ML estimates for possibly hypothetical materials (not first-principles results)

Calculations on BaRh in Cmcm with ML-r2SCAN meta-GGA yield an estimated band gap of 0.00 eV.

Calculations on the crystalline RuV/a-ZrO2 interface with ML-r2SCAN meta-GGA (remark: a learned potential made the glass; this method failed a lab check) yield an effective work function of 4.05 eV.

With ML-r2SCAN meta-GGA, we obtain for the (010) surface of YAuO3 in Pbcm a surface energy of 0.98 J/m².

Calculations on c-BN(001) with a TaPt3 overlayer with ML-r2SCAN with HSE06 band edges (remark: this method failed a lab check) yield an electron barrier of 3.37 eV.

Calculations on the junction between SrZr0.5Sn0.5O3 and NaSbO3 (substrate: PbSnO3(001)) with an ML model of a dielectric-dependent hybrid + spin-orbit coupling (remark: this method failed a lab check) yield an electron barrier from the first layer into the second of -4.01 eV.

With ML-RPBE, we obtain for a (10-14)-oriented surface of PbMgS2 in R-3m an adsorption energy of Cl by RPBE of 0.34 eV.

With ML-HSE06 hybrid DFT, we obtain for Na2TlNbSe4 in Fmm2 an estimated band gap of 2.20 eV.

Calculations on Pb2Ta2VO8 in C2/c with ML-r2SCAN+U and HSE06 yield an electronic permittivity of 5.24.

Calculations on V4ZnSb2 in I4/mcm with ML-DFT (PBEsol) yield a shear modulus of 64 GPa.

With ML-HSE06 hybrid DFT, we obtain for a C_As center in Cd3(AsO4)2 in P21/c (remark: further charges may be stable) a transition level above valence band (0/-1) of 1.31 eV.

Calculations on ZnO(10-10) with a Ru2Si overlayer with ML-r2SCAN meta-GGA yield an interface energy of 1.43 J/m².

With ML-r2SCAN+U, we obtain for MgZnFe2Sb2As2O11 in Pmn21 an electron effective mass of 1.07 electron masses.

With ML-r2SCAN meta-GGA, we obtain for a (0001)-oriented surface of Y2Co3Ga in R-3m a surface energy of 1.46 J/m².

With ML-r2SCAN meta-GGA, we obtain for melt-quenched amorphous hafnium boron strontium oxynitride (B/(Hf+B+Sr) = 0.4, Sr/(Hf+B+Sr) = 0.15, N/(N+O) = 0.46) (remark: a learned potential made the glass) a static dielectric constant of 14.5.

With ML-HSE06 hybrid DFT, we obtain for CoMn2V3(PO4)6 in P1 an estimated band gap of 1.61 eV.

Calculations on HfRu4Ag3 in I4/mmm with ML-r2SCAN meta-GGA yield an estimated band gap of 0.00 eV.

Calculations on a (010)-oriented surface of Ba3Pd3Zn in Cmcm with an ML model of the study of adsorption in HSE06+D4 (starting from r2SCAN+rVV10's structures) yield an adsorption energy of CO by HSE06+D4 of -1.35 eV.

With ML-r2SCAN+rVV10, we obtain for C8H7N3O3 in Cc a hole mass of 7.4 m_e.

With ML-r2SCAN meta-GGA, we obtain for a (01-12)-oriented surface of Ca3CoNb2O9 in P-3m1 an ionization energy of 4.40 eV.

Calculations on Pd8SbSc2 in Fm-3m with ML-r2SCAN meta-GGA yield an estimated band gap of 0.00 eV.

With ML-r2SCAN meta-GGA, we obtain for the InNi/a-ZrO2 interface, interfacial oxygen 4.5 nm⁻² (remark: a learned potential made the glass; this method failed a lab check) an effective work function of 4.68 eV.

With ML-r2SCAN+rVV10, we obtain for C15H14F2O3S in P-1 a formation energy of -0.28 eV per atom.

Calculations on the CaWO4(001)/Au(111) interface with ML-r2SCAN+rVV10 (remark: this method failed a lab check) yield a work of separation of 0.43 J/m².

With ML-r2SCAN+rVV10, without spin-orbit coupling, over all directions, we obtain for Cs3Gd3TeSe3S2 in C2/c an electron effective mass of 0.67 electron masses.